Machine-learning estimates, not calculations

## P6_322 BaAl2O4(0001)/P-3m1 CaI2(0001) stack
ML-estimated r2SCAN+rVV10 results
W_sep: 0.24 J m-2

## I4/mcm Hf2Ge(211) on Fm-3m LaS(100)
ML-estimated r2SCAN+rVV10 results
W_sep: 1.54 J m-2

## Im-3m Ir3Ge7(110)/P4_2/mnm GeO2(110) stack
ML-estimated r2SCAN+rVV10 results
remark: this method failed a lab check: work of separation
W_sep: 1.05 J m-2

## Cmcm ScSi(111) on P63/mmc Co(0001)
ML-estimated r2SCAN+rVV10 results
W_sep: 3.39 J m-2

## Fm-3m Pd(100)/R-3m Cs2O(10-14) stack
ML-estimated r2SCAN+rVV10 results
remark: this method failed a lab check: work of separation
W_sep: 1.09 J m-2

## Cmcm TaB(001)/R-3m CdCN2(01-12) stack
ML-estimated r2SCAN+rVV10 results
remark: this method failed a lab check: work of separation
W_sep: 1.9 J m-2

## Cmce CoGe2(111)/Fm-3m ScSb(100) stack
ML-estimated r2SCAN+rVV10 results
W_sep: 1.23 J m-2

## C2/m TaTe2(20-1) on Fm-3m Cs2ZrCl6(111)
ML-estimated r2SCAN+rVV10 results
remark: this method failed a lab check: work of separation
W_sep: 0.26 J m-2

## R-3m PdCoO2(01-15)/P6_3/mmc Ru2B3(10-12) stack
ML-estimated r2SCAN+rVV10 results
W_sep: 4.3 J m-2

## Pm-3m NbIr3(110) on R-3m SrCN2(01-12)
ML-estimated r2SCAN+rVV10 results
remark: this method failed a lab check: work of separation
W_sep: 1.9 J m-2

## Pm-3m HoMg(100)/Pnma Cr3C2(001) stack
ML-estimated r2SCAN+rVV10 results
W_sep: 3.51 J m-2

## Sr(111) on top of CaMoO4(001) (scheelite type)
ML-estimated r2SCAN+rVV10 results
remark: this method failed a lab check: a work of adhesion's change between two substrates
W_sep: 1.14 J m-2